Properties predicted by machine learning for possibly hypothetical materials:

ScV3O9 [C2/m]
functional: ML-r2SCAN, quasi-harmonic to first order
average linear CTE at 300 K (r2SCAN): 5.8 ppm/K